Estimates for ideal, clean interfaces

I4/mmm OsAl2(110) on P-3m1 CaMg2Sb2(0001) | ML-estimated r²SCAN+rVV10 | work of separation 1.71 J m⁻²
TaB (001) [Cmcm] deposited on Au (100) [Fm-3m] | ML-estimated r²SCAN+rVV10 | work of separation 3.38 J m⁻²
Ti (10-10) [P6_3/mmc] deposited on Co2MnGe (100) [Fm-3m] | ML-estimated r²SCAN+rVV10 | work of separation 5.12 J m⁻²
BaPd (010) [Cmcm] deposited on CoSi2 (111) [Fm-3m] | ML-estimated r²SCAN+rVV10 | work of separation 1.58 J m⁻²
P63/mmc La(0001) on Fm-3m Pt(100) | ML-estimated r²SCAN+rVV10 | work of separation 4.86 J m⁻²
TlErS2 (0001) [R-3m] deposited on Ge (110) [Fd-3m] | ML-estimated r²SCAN+rVV10 | work of separation 0.36 J m⁻²
Hf2Si (001) [I4/mcm] deposited on BaPd (010) [Cmcm] | ML-estimated r²SCAN+rVV10 | work of separation 2.07 J m⁻²
Sr2GeSe4 (100) [Ama2] deposited on ZnTiO3 (10-14) [R-3] | ML-estimated r²SCAN+rVV10 | work of separation 0.61 J m⁻²
CuSe2 (010) [Pnnm] deposited on FeNi3 (100) [Pm-3m] | ML-estimated r²SCAN+rVV10 | work of separation 2.42 J m⁻²
W (100) [Pm-3n] deposited on SiO2 (100) [P4_12_12] | ML-estimated r²SCAN+rVV10 (remark: this method failed a lab check: work of separation) | work of separation 2.78 J m⁻²
Mo2C (101) [Pbcn] deposited on RuAs2 (010) [Pnnm] | ML-estimated r²SCAN+rVV10 (remark: this method failed a lab check: work of separation) | work of separation 2.68 J m⁻²
GaAs (100) [F-43m] deposited on Cu3TaTe4 (100) [P-43m] | ML-estimated r²SCAN+rVV10 | work of separation 0.84 J m⁻²
BaPd (010) [Cmcm] deposited on IrGe4 (10-11) [P3_121] | ML-estimated r²SCAN+rVV10 | work of separation 1.73 J m⁻²
AlP (111)A [F-43m] deposited on Si (111) [Fd-3m] | ML-estimated r²SCAN+rVV10 | work of separation 1.86 J m⁻²
TiSi2 (010) [Cmcm] deposited on Nd2O2Se (0001) [P-3m1] | ML-estimated r²SCAN+rVV10 (remark: this method failed a lab check: work of separation) | work of separation 1.77 J m⁻²
GaF3 (10-14) [R-3c] deposited on Ba3V2O8 (0001) [R-3m] | ML-estimated r²SCAN+rVV10 | work of separation 0.51 J m⁻²
PbTiO3 (100) [Pm-3m] deposited on Cu2HgSiTe4 (001) [I-42m] | ML-estimated r²SCAN+rVV10 | work of separation 0.71 J m⁻²
In (110) [I4/mmm] deposited on Hf3Si2 (100) [P4/mbm] | ML-estimated r²SCAN+rVV10 | work of separation 2.4 J m⁻²
I4/m Nb4N5(001) on Pm-3m RuAl(100) | ML-estimated r²SCAN+rVV10 | work of separation 3.77 J m⁻²
V6C5 (0001) [P3_112] deposited on ScPt3 (111) [Pm-3m] | ML-estimated r²SCAN+rVV10 | work of separation 4.63 J m⁻²
Fm-3m ZrC(100) on P2/c ScTaO4(11-1) | ML-estimated r²SCAN+rVV10 (remark: this method failed a lab check: work of separation) | work of separation 1.45 J m⁻²
YOF (0001)–Fe (110) interface | ML-estimated r²SCAN+rVV10 (remark: this method failed a lab check: a work of adhesion's change between two substrates) | work of separation 0.63 J m⁻²
KNbO3 (100) [Amm2] deposited on CoO (100) [Fm-3m] | ML-estimated r²SCAN+rVV10 | work of separation 0.64 J m⁻²
Y2BiO2 (103) [I4/mmm] deposited on Er (0001) [P6_3/mmc] | ML-estimated r²SCAN+rVV10 | work of separation 2.04 J m⁻²
Ti5Te4 (110) [I4/m] deposited on Cu (110) [Fm-3m] | ML-estimated r²SCAN+rVV10 | work of separation 1.52 J m⁻²
Fm-3m TaN(100) on Pnma ThS2(100) | ML-estimated r²SCAN+rVV10 (remark: this method failed a lab check: work of separation) | work of separation 1.37 J m⁻²
Ca2Ta2O7 (110) [Fd-3m] deposited on BaSnO3 (110) [Pm-3m] | ML-estimated r²SCAN+rVV10 | work of separation 1.2 J m⁻²
P6/mmm SrPd5(10-10) on R-3m B6O(10-11) | ML-estimated r²SCAN+rVV10 (remark: this method failed a lab check: work of separation) | work of separation 3.05 J m⁻²
Ta3N5 (110)–Ru (0001) interface | ML-estimated r²SCAN+rVV10 (remark: this method failed its lab check) | work of separation 2.31 J m⁻²
Pd7Se4 (010) [P2_12_12] deposited on Hf3Si2 (100) [P4/mbm] | ML-estimated r²SCAN+rVV10 | work of separation 4.04 J m⁻²
Pnma YF3(010) on Pmna PdP2O6(010) | ML-estimated r²SCAN+rVV10 | work of separation 0.3 J m⁻²
TaNi2 (110) [I4/mmm] deposited on V3B4 (110) [Immm] | ML-estimated r²SCAN+rVV10 | work of separation 4.96 J m⁻²